compound  method  remark  result
In0.125Al0.125Ga0.75As–SiGe (40.625% Ge) heterointerface, coherently strained to (110)-oriented Ge  ML-HSE06 + spin-orbit coupling  this method failed a lab check  valence band step from Si0.59375Ge0.40625 to In0.125Al0.125Ga0.75As -0.18 eV
GaPSb (25% Sb)–In0.5Ga0.5As0.9375P0.0625 heterointerface, coherently strained to (001)-oriented GaAs0.4375P0.5625  ML-HSE06 + spin-orbit coupling  this method failed a lab check  valence band step from In0.5Ga0.5As0.9375P0.0625 to GaP0.75Sb0.25 -0.11 eV
ZnS0.625Se0.0625Te0.3125–InAlAs (43.75% In) heterointerface, coherently strained to (001)-oriented In0.25Al0.75As  ML-HSE06 + spin-orbit coupling  this method failed a lab check  valence band step from In0.4375Al0.5625As to ZnS0.625Se0.0625Te0.3125 -0.25 eV
ZnS0.5Te0.5/Al0.6875Ga0.3125As on In0.625Al0.375As(001)  ML-HSE06 + spin-orbit coupling  this method failed a lab check  valence band step from Al0.6875Ga0.3125As to ZnS0.5Te0.5 -0.25 eV
In0.375Al0.4375Ga0.1875As0.5625Sb0.4375–AlGaSb (12.5% Al) heterointerface, coherently strained to (001)-oriented In0.1875Ga0.8125Sb  ML-HSE06 + spin-orbit coupling  this method failed a lab check  valence band step from Al0.125Ga0.875Sb to In0.375Al0.4375Ga0.1875As0.5625Sb0.4375 -0.34 eV
Si0.625Ge0.34375Sn0.03125/In0.25Al0.75As0.375Sb0.625 on Ge(110)  ML-HSE06 + spin-orbit coupling  this method failed a lab check  valence band step from In0.25Al0.75As0.375Sb0.625 to Si0.625Ge0.34375Sn0.03125 -0.40 eV
MgSTe (56.25% Te)–InGaAs (93.75% In) heterointerface, coherently strained to (001)-oriented InAs  ML-HSE06 + spin-orbit coupling  this method failed a lab check  valence band step from In0.9375Ga0.0625As to MgS0.4375Te0.5625 -0.88 eV
Al0.875Ga0.125As/Al0.3125Ga0.6875P on Al0.25Ga0.75P(001)  ML-HSE06 + spin-orbit coupling  this method failed a lab check  valence band step from Al0.3125Ga0.6875P to Al0.875Ga0.125As 0.38 eV
HgCdTe (62.5% Hg)–Hg0.5Mg0.5S0.25Te0.75 heterointerface, coherently strained to (110)-oriented CdTe  ML-HSE06 + spin-orbit coupling  this method failed a lab check  valence band step from Hg0.5Mg0.5S0.25Te0.75 to Hg0.625Cd0.375Te 0.41 eV
InGaAs (62.5% In)–GaSb heterointerface, coherently strained to (001)-oriented GaSb  ML-HSE06 + spin-orbit coupling  this method failed a lab check  valence band step from GaSb to In0.625Ga0.375As -0.42 eV
Al0.6875Ga0.3125As0.75P0.25/Al0.8125Ga0.1875As0.5P0.5 on GaAs(001)  ML-HSE06 + spin-orbit coupling  this method failed a lab check  valence band step from Al0.8125Ga0.1875As0.5P0.5 to Al0.6875Ga0.3125As0.75P0.25 0.16 eV
GaAsSb (31.25% Sb)–InAlAs (25% In) heterointerface, coherently strained to (001)-oriented InP  ML-HSE06 + spin-orbit coupling  this method failed a lab check  valence band step from In0.25Al0.75As to GaAs0.6875Sb0.3125 0.68 eV
AlAs0.1875P0.8125/Zn0.0625Mg0.9375Se on InP(001)  ML-HSE06 + spin-orbit coupling  this method failed a lab check  valence band step from Zn0.0625Mg0.9375Se to AlAs0.1875P0.8125 1.24 eV
InP/In0.625Al0.125Ga0.25As on AlAs0.4375Sb0.5625(001)  ML-HSE06 + spin-orbit coupling  this method failed a lab check  valence band step from In0.625Al0.125Ga0.25As to InP -0.34 eV
AlSb–AlP heterointerface, coherently strained to (001)-oriented GaP  ML-HSE06 + spin-orbit coupling  this method failed a lab check  valence band step from AlP to AlSb 1.87 eV
SiGe (96.875% Ge)–InAsP (75% P) heterointerface, coherently strained to (001)-oriented InP  ML-HSE06 + spin-orbit coupling  this method failed a lab check  valence band step from InAs0.25P0.75 to Si0.03125Ge0.96875 0.88 eV
SiGe (75% Ge)–ZnSTe (56.25% Te) heterointerface, coherently strained to (001)-oriented Si0.75Ge0.25  ML-HSE06 + spin-orbit coupling  this method failed a lab check  valence band step from ZnS0.4375Te0.5625 to Si0.25Ge0.75 0.64 eV
Zn0.875Mg0.125S0.0625Te0.9375–GaSb heterointerface, coherently strained to (001)-oriented GaAs0.4375P0.5625  ML-HSE06 + spin-orbit coupling  this method failed a lab check  valence band step from GaSb to Zn0.875Mg0.125S0.0625Te0.9375 -0.94 eV
In0.125Ga0.875As/In0.5Ga0.5P on In0.25Ga0.75As(001)  ML-HSE06 + spin-orbit coupling  this method failed a lab check  valence band step from In0.5Ga0.5P to In0.125Ga0.875As 0.41 eV
In0.25Ga0.75As0.125P0.875–InAlAs (62.5% In) heterointerface, coherently strained to (001)-oriented GaP  ML-HSE06 + spin-orbit coupling  this method failed a lab check  valence band step from In0.625Al0.375As to In0.25Ga0.75As0.125P0.875 -0.50 eV
InGaSb (25% In)–HgCdSe (31.25% Hg) heterointerface, coherently strained to (001)-oriented In0.25Al0.75Sb  ML-HSE06 + spin-orbit coupling  this method failed a lab check  valence band step from Hg0.3125Cd0.6875Se to In0.25Ga0.75Sb 1.03 eV
In0.0625Al0.1875Ga0.75N–AlGaN (12.5% Al) heterointerface, coherently strained to (0001)-oriented AlN  ML-HSE06 + spin-orbit coupling  this method failed a lab check  valence band step from Al0.125Ga0.875N to In0.0625Al0.1875Ga0.75N 0.06 eV
InAlN (31.25% In)–GaN heterointerface, coherently strained to (0001)-oriented GaN  ML-HSE06 + spin-orbit coupling  this method failed a lab check  valence band step from GaN to In0.3125Al0.6875N 0.02 eV
In0.0625Ga0.9375As0.6875Sb0.3125–MgS0.4375Se0.1875Te0.375 heterointerface, coherently strained to (001)-oriented InP  ML-HSE06 + spin-orbit coupling  this method failed a lab check  valence band step from MgS0.4375Se0.1875Te0.375 to In0.0625Ga0.9375As0.6875Sb0.3125 1.33 eV